Machine-learning estimates, not calculations

When cubic GaP(100) grown on orthorhombic CoAsS(010) is calculated with ML-estimated r²SCAN+rVV10, the work of separation is 1.22 J/m².
When B2 SmRh(110) grown on cubic LaPt₂(111) is calculated with ML-estimated r²SCAN+rVV10, the work of separation is 2.62 J/m².
We ran ML-estimated r²SCAN+rVV10 on cubic YIr₂(111) grown on A15 Cr₃Si(100) and found that its work of separation is 4.25 J/m².
When cubic Nb₃Pt(111) grown on orthorhombic K₂Se₃(110) is calculated with ML-estimated r²SCAN+rVV10 (remark: this method failed a lab check: work of separation), the work of separation is 2.43 J/m².